Within ML-r2SCAN, Hf3Mo on amorphous SiO2 (remark: a learned potential made the glass) is found to have a work of separation W_sep without relaxation of 3.2 J m⁻².